Q: What does ML-r2SCAN give for Nb<sub>6</sub>In<sub>15</sub>Sn<sub>2</sub>Pd<sub>16</sub> in Imm2, no. 44?
A: The interband contribution to ε<sub>2</sub> at 5 eV is 8.4.

Task: estimate the ML-r2SCAN result for ZnGa<sub>2</sub> in I4<sub>1</sub>/amd, no. 141.
Answer: interband contribution to ε<sub>2</sub> at 5 eV 1.5